README: all listed values are machine-learned estimates of what the stated method would give and should not be cited as calculations or measurements. Some random noise has been added.

Within the surrogate HSE06 approximation, the pair binding energy (neutral pair from neutral constituents, energy cost of separating the pair) for interstitial C adjacent to Cu substituting for Y (C(i)–Cu(Y)) in C-type Y2O3 takes the value 3.5 eV.
The entry for a Se-on-P substitution paired with a Cd-on-In substitution in zinc blende InP records the surrogate HSE06 binding energy (positive if they attract) (between neutral defects) as 1.6 eV.
When Fe on Ce's site next to Fe on Ce's site in ceria (CeO2) (Fm-3m) is treated with surrogate HSE06, the E<sub>bind</sub> for neutral defects (energy released on pairing) is 1.58 eV.
The surrogate HSE06 data give the binding energy (positive if they attract) (between neutral defects) for a Cr–Ta defect pair (Cr_i–Ta_i) in 4H-SiC as about 2.5 eV.
